ML-r2SCAN with HSE06 band edges predicts that Cr at the Sn position in Sn3In4O12 (P1) (in the growth limit that most favours this defect) (remark: further charges may be stable) has an E_f(q = 0, EF = E_VBM) of 0.57 eV.